Estimates, from a fitted model

# ML-estimated shear modulus [GPa]; ML-estimated formation energy [eV/atom]
As4Be2SiSn | 50 -0.22
Gd1.8Y0.2Hf2O7 | 94 -3.83
MgPbO3 | 67 -1.82
LiMgF3 | 52 -3.63
Pd2AlC | 58 -0.35
SrYb2Al2O7 | 98 -3.57
Rb1.5Gd2Li2.5Se5 | 19.9 -1.75
Te2Sn | 14.3 -0.21